Machine-learning estimates, not calculations

tetragonal ZrH₂(101)/orthorhombic Mo₂C(010); ML-r²SCAN+rVV10; work of separation: 3.1 J/m²